Estimates, from a fitted model

Meanwhile, the ML-estimated refractive index of Ca1 O7 Si2 Sn1 is 1.64.